Machine-learning estimates, not calculations

MoP2(010) deposited on TmAu(100); estimated r²SCAN+rVV10; interface separation energy 3 J/m^2
Mo2GaC(0001) deposited on YB4(100); estimated r²SCAN+rVV10; interface separation energy 3.28 J/m^2
SiC(110) (F-43m) deposited on LaYO3(100); estimated r²SCAN+rVV10; interface separation energy 2.5 J/m^2
Fm-3m ThP(100) on Pm-3m TmMg(100); estimated r²SCAN+rVV10; interface separation energy 1.94 J/m^2
CaHCl(001) deposited on Ca2Ta2O7(100); estimated r²SCAN+rVV10; interface separation energy 0.47 J/m^2
CaCrO4(100) deposited on YOF(0001); estimated r²SCAN+rVV10; interface separation energy 0.77 J/m^2
Ca(100) deposited on Ta(110); estimated r²SCAN+rVV10; interface separation energy 1.94 J/m^2
Mn2Au(001) deposited on Dy(10-11); estimated r²SCAN+rVV10; interface separation energy 2.96 J/m^2
ThN(100) deposited on HfSi(210); estimated r²SCAN+rVV10; interface separation energy 2.12 J/m^2
Yb(100) deposited on Pd(111); estimated r²SCAN+rVV10; interface separation energy 3.63 J/m^2
ZrSi(001) deposited on Ni2In3(0001); estimated r²SCAN+rVV10; interface separation energy 1.98 J/m^2
Li3NbO4(100) deposited on LiCl(100); estimated r²SCAN+rVV10; interface separation energy 0.36 J/m^2
film of Pb(001) on Ti-ended aluminium diboride-structured TiB2(0001); estimated r²SCAN+rVV10 (remark: this method has passed no lab check, and failed one on pairs that react); work of interfacial separation per unit area 2.75 J/m^2
GaO2H(100) deposited on BaMoO4(112); estimated r²SCAN+rVV10; interface separation energy 0.69 J/m^2
Hf2Ge(211) deposited on RuAl(110); estimated r²SCAN+rVV10; interface separation energy 4.05 J/m^2
P4132 Ta3Al2C(100) on Fm-3m Pd(100); estimated r²SCAN+rVV10; interface separation energy 4.87 J/m^2